Crystal, Space group, Case, Functional, Barrier height for migration [eV]
ZrZn₂O₄, No. 55, "Zn diffusion via vacancies, ion charge: 2, path: the easiest", ML-r²SCAN on a learned potential's paths, 0.44